Neural-network predictions for real and hypothetical materials

1. trigonal Pt3Te7 (space group No. 147), (1-10)-oriented surface: ML-RPBE adsorption energy of H by RPBE 0.12 eV
2. orthorhombic barium metaniobate (space group No. 55), (010)-oriented surface: ML-DFT-r2SCAN adsorption energy of H by r2SCAN 0.67 eV
3. Sc2GeTe4 (space group Cm), (010) surface: ML-RPBE adsorption energy of OH by RPBE -0.75 eV
4. rhombohedral Li4ZnGa2 (space group No. 166), (10-14)-oriented surface: ML-RPBE adsorption energy of OH by RPBE -1.30 eV
5. tetragonal AgAu4Zn2Al (space group No. 123), (112)-oriented surface: an ML model of the study of adsorption in HSE06+D4 (starting from r2SCAN's structures) adsorption energy of CO by HSE06+D4 -0.54 eV
6. tetragonal AlZn2Ge2 (space group No. 139), (103)-oriented surface: ML-RPBE adsorption energy of H by RPBE 0.05 eV
7. orthorhombic TaMnSb (space group No. 59), (001)-oriented surface: ML-DFT-r2SCAN adsorption energy of H by r2SCAN -0.03 eV
8. AuTa3S6 (space group P6322), (11-20) surface: ML-DFT-r2SCAN adsorption energy of F by r2SCAN -1.87 eV